Machine-learning estimates, not calculations

We ran estimated r2SCAN+rVV10 on P2<sub>1</sub>/m HfTe<sub>3</sub>(001) on an Imma MgB<sub>7</sub>(010) substrate (remark: this method failed a lab check: work of separation) and found that its work of separation (WoS) is 1.83 J/m2. We ran estimated r2SCAN+rVV10 on a Tl(0001) coating on InTaO<sub>4</sub>(010) (remark: this method failed a lab check: a work of adhesion's change between two substrates) and found that its interfacial cleavage energy is 0.71 J/m2. When P-4m2 Si<sub>3</sub>Ge(210) [diamond structure (310)] on a Fm-3m NaCl(100) substrate is calculated with estimated r2SCAN+rVV10, the work of separation (WoS) is 0.27 J/m2. When R32 Ni<sub>3</sub>Se<sub>2</sub>(01-12) on a R32 Ga<sub>7</sub>Te<sub>10</sub>(01-12) substrate is calculated with estimated r2SCAN+rVV10 (remark: this method failed a lab check: work of separation), the work of separation (WoS) is 0.57 J/m2. When Pbcn V2C(110) on Fm-3m Ag(110) is calculated with estimated r2SCAN+rVV10, the work of separation (WoS) is 3.48 J/m2. We ran estimated r2SCAN+rVV10 on P6<sub>3</sub>/mmc PdTe(10-11) on a P6<sub>3</sub>/mmc ScTe(10-10) substrate and found that its work of separation (WoS) is 0.91 J/m2. When Pmn21 TaIrTe4(001) on Fm-3m ScS(100) is calculated with estimated r2SCAN+rVV10, the work of separation (WoS) is 0.56 J/m2. We ran estimated r2SCAN+rVV10 on P63mc AlN(10-10) on P-3c1 Mg4Nb2O9(0001) and found that its work of separation (WoS) is 2.12 J/m2.